Estimated by a model fitted to DFT

Calculations on Ba on Hf's site next to a vacancy of O in polar orthorhombic HfO2 with surrogate HSE06 yield a reaction energy gain for Ba_Hf(-2) + v_O(0) → Ba_Hf–v_O(-2) of 0.76 eV.